Neural-network predictions for known or invented materials (not simulated directly)

When Co3Ge (#221) is calculated with ML-GGA-PBEsol, the phonon-limited resistivity at 300 K is 20.4 μΩ cm.

When nickel monosilicide (001) [Pnma]/cesium zirconium chloride (100) [Fm-3m] is calculated with ML-r²SCAN+rVV10 with HSE06 band edges (remark: this method failed a lab check), the electron barrier is 1.21 eV.

We ran ML-r²SCAN+U on NiSnHf2O7 (#1) and found that its formation energy is -2.85 eV/atom.

When Sr2ZnAsN (#11) is calculated with ML-r²SCAN (remark: without LO-TO splitting), the highest zone-center phonon frequency is 602 cm-1.